Surrogate-model predictions

estimated r²SCAN+rVV10 gives a film of TaP (001) on Cu15Si4 (100) a W_sep of 4.14 J m-2.
estimated r²SCAN+rVV10 gives a film of FePd (101) on HfH2 (101) a W_sep of 2.92 J m-2.
estimated r²SCAN+rVV10 gives a film of Zr5Ge3 (0001) on RuAl (111) a W_sep of 4.73 J m-2.
estimated r²SCAN+rVV10 predicts that a film of HfSi (110) on Sm (0001) has a W_sep of 2.59 J m-2.